monoclinic BaLu6Ge7O24 (10-1) surface (P2_1/m, monoclinic)
functional: ML-r2SCAN
estimated E_g(surface): 3.3 eV

tetragonal magnesium silicon arsenide (MgSiAs2) (I-42d, tetragonal), (001) surface
functional: ML-r2SCAN
estimated E_g(surface): 0.7 eV

BiMg2O2(VO4) (Cmcm), (010) surface
functional: ML-r2SCAN
estimated E_g(surface): 2.6 eV

monoclinic CdCo2V2O8 (10-1) surface (C2, monoclinic)
functional: ML-r²SCAN+U
estimated E_g(surface): 2.5 eV

La2O2(SiN2) (P63/mmc), (10-11) surface
functional: ML-r2SCAN
estimated E_g(surface): 2.0 eV

rhombohedral Ra6Sr2V4InFe3O24 (0001) surface (R-3, rhombohedral)
functional: ML-r2SCAN
estimated E_g(surface): 2.3 eV

triclinic SrPtCr(PO4)2 (001) surface (P-1, triclinic)
functional: ML-r²SCAN+U
estimated E_g(surface): 1.4 eV

orthorhombic TaSbO5 (101) surface (Pnma, orthorhombic)
functional: ML-r2SCAN
estimated E_g(surface): 1.7 eV

laurionite-type barium hydroxychloride (100) surface
functional: ML-r2SCAN
estimated E_g(surface): 5.0 eV

ZnMnTe2 (I-42d), (110) surface
functional: ML-r²SCAN+rVV10
estimated E_g(surface): 1.9 eV

trigonal Tm2InFe4Ge2Te12 (2-1-13) surface (P31m, trigonal)
functional: ML-r2SCAN
remark: 4f levels left out
estimated E_g(surface): 0.1 eV

Bi3O2(AsO4)2 (P-1), (101) surface
functional: ML-r2SCAN
estimated E_g(surface): 0.7 eV